Compound, Symmetry, Case, Method, Remark, (−/0) acceptor level below the conduction band [eV]
monoclinic gallium cobalt nitride (Ga₃CoN₄), Cm, N on the Co site, ML-r2SCAN with HSE06 band edges, further charges may be stable, 0.58
orthorhombic potassium tantalum oxide (K₃TaO₄), Fmm2, Li atom occupying a Ta lattice site, ML-HSE06, further charges may be stable, 3.15
BiI3, R-3, Pb on Bi's site, ML-HSE06, further charges may be stable, 2.33
monoclinic hafnium sulfide (HfS₃), P2₁/m, Cl atom occupying a S lattice site, ML-r2SCAN+rVV10 with HSE06 band edges, further charges may be stable, 0.24
monoclinic barium hafnium magnesium oxide (BaHf₆Mg₃O₁₆), C2, native Hf interstitial, ML-DD-RSH-CAM, further charges may be stable, 1.18
tetragonal ordered Cd₀.₅Zn₀.₅GeP₂, I-4, Pd atom occupying a Zn lattice site, ML-DD-RSH-CAM, further charges may be stable, 1.05
andalusite (Al₂SiO₅), -, Ni atom occupying an Al lattice site, ML-r2SCAN with HSE06 band edges, further charges may be stable, 4.45
orthorhombic barium indium phosphide (Ba₃In₂P₄), Pnnm, C atom occupying a Ba lattice site, ML-HSE06, further charges may be stable, 0.24
monoclinic ZnAs₂O₄, P2₁/c, N atom occupying an O lattice site, ML-r2SCAN+rVV10 with HSE06 band edges, further charges may be stable, 3.14
orthorhombic calcium titanium nitride (CaTiN₂), Pmmn, native N interstitial, ML-r2SCAN with HSE06 band edges, further charges may be stable, 0.75
tetragonal KTe₃O₈, P4₂/m, C atom occupying an O lattice site, ML-HSE06, further charges may be stable, 1.21
orthorhombic iridium sulfide (IrS₂), Pnma, C atom occupying a S lattice site, ML-r2SCAN with HSE06 band edges, further charges may be stable, 0.71
CaBi2O4, C2/c, Pb on Bi's site, ML-DD-RSH-CAM, further charges may be stable, 2.91
AgMgVO4, Pnma, N on O's site, ML-HSE06, further charges may be stable, 2.62
cubic ordered In₀.₅Ga₀.₅P, F-43m, O atom occupying a P lattice site, ML-HSE06, further charges may be stable, 0.38
orthorhombic MgSeO₄, Cmcm, Co atom occupying a Mg lattice site, ML-HSE06, further charges may be stable, 0.40
monoclinic calcium indium phosphide (Ca₃In₂P₄), C2/c, native P interstitial, ML-r2SCAN with HSE06 band edges, further charges may be stable, 1.25
cubic ordered CdSe₀.₂₅S₀.₇₅, P-43m, Se on the Cd site, ML-HSE06, further charges may be stable, 0.16
rhombohedral LaOF, R-3m, missing F atom, ML-DD-RSH-CAM, further charges may be stable, 1.17
orthorhombic strontium scandium gallium sulfide (Sr₂ScGaS₅), Cmc2₁, Zn atom occupying a Sc lattice site, ML-r2SCAN with HSE06 band edges, further charges may be stable, 2.22
monoclinic Ba₂GaGeN, P2₁/m, Co atom occupying a Ba lattice site, ML-r2SCAN+rVV10 with HSE06 band edges, further charges may be stable, 0.17
tetragonal ErBi₂O₄Cl, P4/mmm, Fe atom occupying an Er lattice site, ML-r2SCAN with HSE06 band edges, further charges may be stable; 4f levels left out, 0.42
trigonal bismuth magnesium oxide (Bi₂Mg₄O₉), P-3c1, H interstitial, ML-DD-RSH-CAM, further charges may be stable, 0.41
ScInSe3, Cmc21, Zn on Sc's site, ML-r2SCAN+rVV10 with HSE06 band edges, further charges may be stable, 1.80